Estimated by a model fitted to DFT

Formula  Symmetry  System  Theory  Remark  Result
alpha-alumina  -  Re_Al–Mg_Al pair  surrogate HSE06  -  E_b (Mg_Al (q = -1) + Re_Al (q = +1) ⇌ (Mg_Al–Re_Al) (q = 0), positive = bound) 0.54 eV
IGZO (InGaZnO4)  P2/m, monoclinic  Mg_In–Ga_Zn pair, ordered alloy structure  ML-estimated HSE06  shallow levels aren't counted  donor level (0/+1) above E_v 0.15 eV
hexagonal gallium nitride  -  Sr_Ga–Be_Ga pair  surrogate HSE06  -  E_b (Fermi energy at mid-gap, positive = bound) -0.12 eV
ordered Hf0.5Zr0.5O2  Pc, monoclinic  O_i–Ta_Zr pair, ordered alloy structure  ML-predicted HSE06  -  E_b (neutral defects, positive = bound) 2.06 eV